Estimates for ideal, clean interfaces

interface between NiAl (110) and Al-terminated γ-LiAlO2-type LiAlO2 (101) by ML-estimated r2SCAN+rVV10 (remark: this method failed a lab check: a work of adhesion's change between two substrates) => W_sep 1.79 J/m^2
Ta3B2 (100)/LaCuOS (001) junction by ML-estimated r2SCAN+rVV10 (remark: this method failed a lab check: work of separation) => W_sep 3.4 J/m^2